# Neural-network predictions for materials that may not exist

According to ML-r2SCAN, amorphous Si79Y13Mg8 oxynitride with 37% N (remark: a learned potential made the glass) has an estimated gap with tail states of 3.54 eV.